1. amorphous Ta74La26 oxide: ML-r2SCAN+rVV10 (remark: a learned potential made the glass) formation energy relative to the pure elements -3.25 eV per atom
2. amorphous Te42Sb23Si35: ML-r2SCAN+rVV10 (remark: a learned potential made the glass) formation energy relative to the pure elements 0.07 eV per atom
3. Al0.75In0.18Ga0.07O1.5 glass: ML-r2SCAN+rVV10 (remark: a learned potential made the glass) formation energy relative to the pure elements -2.85 eV per atom
4. Hf0.31Ge0.25Te0.44 glass: ML-r2SCAN+rVV10 (remark: a learned potential made the glass) formation energy relative to the pure elements -0.47 eV per atom
5. Sn0.44Na0.28Ba0.28O1.3 glass: ML-r2SCAN+rVV10 (remark: a learned potential made the glass) formation energy relative to the pure elements -2.14 eV per atom
6. Ga0.27Si0.14As0.12Te0.47 glass: ML-r2SCAN+rVV10 (remark: a learned potential made the glass) formation energy relative to the pure elements -0.14 eV per atom
7. Si0.52Zr0.24Y0.18B0.06O1.88 glass: ML-r2SCAN+rVV10 (remark: a learned potential made the glass) formation energy relative to the pure elements -3.25 eV per atom
8. Mo–La glass (60 at.% Mo and 40 at.% La): ML-r2SCAN (remark: a learned potential made the glass) formation energy relative to the pure elements 0.29 eV per atom
9. amorphous Sr67Ti33 oxynitride with 12% N: ML-r2SCAN+rVV10 (remark: a learned potential made the glass) formation energy relative to the pure elements -3.03 eV per atom
10. Bi0.32Sc0.24Si0.22Zr0.22O1.72 glass: ML-r2SCAN+rVV10 (remark: a learned potential made the glass) formation energy relative to the pure elements -2.84 eV per atom
11. In0.59Ge0.41 glass: ML-r2SCAN+rVV10 (remark: a learned potential made the glass) formation energy relative to the pure elements 0.12 eV per atom
12. amorphous Y69Al19La12 oxynitride with 28% N: ML-r2SCAN+rVV10 (remark: a learned potential made the glass) formation energy relative to the pure elements -3.07 eV per atom
13. aluminum oxynitride glass (N/(N+O) = 0.43): ML-r2SCAN+rVV10 (remark: a learned potential made the glass) formation energy relative to the pure elements -2.35 eV per atom
14. Sn0.63Mg0.37O1.63 glass: ML-r2SCAN+rVV10 (remark: a learned potential made the glass) formation energy relative to the pure elements -2.10 eV per atom
15. Ga0.39Si0.37Sn0.15Hf0.09O1.805 glass: ML-r2SCAN+rVV10 (remark: a learned potential made the glass) formation energy relative to the pure elements -2.46 eV per atom
16. Ba0.49Sc0.47B0.04O1.255 glass: ML-r2SCAN+rVV10 (remark: a learned potential made the glass) formation energy relative to the pure elements -3.36 eV per atom
17. Al0.74Ge0.17Nb0.09O1.675 glass: ML-r2SCAN+rVV10 (remark: a learned potential made the glass) formation energy relative to the pure elements -2.90 eV per atom
18. Mo0.69Cu0.11Si0.2 glass: ML-r2SCAN (remark: a learned potential made the glass) formation energy relative to the pure elements 0.08 eV per atom
19. Hf0.38Al0.24Y0.2Si0.18O1.78 glass: ML-r2SCAN+rVV10 (remark: a learned potential made the glass) formation energy relative to the pure elements -3.51 eV per atom
20. Ag–Sb–Se glass (20 at.% Ag, 30 at.% Sb and 50 at.% Se): ML-r2SCAN+rVV10 (remark: a learned potential made the glass) formation energy relative to the pure elements -0.12 eV per atom
21. W0.64B0.27N0.09 glass (mass density 2.227 g cm⁻³): ML-r2SCAN+rVV10 (remark: a learned potential made the glass) formation energy relative to the pure elements 0.19 eV per atom
22. boron magnesium silicon oxynitride glass (Mg/(B+Mg+Si) = 0.22, Si/(B+Mg+Si) = 0.08, N/(N+O) = 0.05): ML-r2SCAN+rVV10 (remark: a learned potential made the glass) formation energy relative to the pure elements -2.56 eV per atom
23. lanthanum aluminum zirconium silicon oxynitride glass (Al/(La+Al+Zr+Si) = 0.14, Zr/(La+Al+Zr+Si) = 0.09, Si/(La+Al+Zr+Si) = 0.05, N/(N+O) = 0.45): ML-r2SCAN+rVV10 (remark: a learned potential made the glass) formation energy relative to the pure elements -2.61 eV per atom
24. C-Si-N-H glass (24 at.% Si, 24 at.% N and 17 at.% H, balance C, mass density 2.450 g cm⁻³): ML-r2SCAN+rVV10 (remark: a learned potential made the glass) formation energy relative to the pure elements -0.24 eV per atom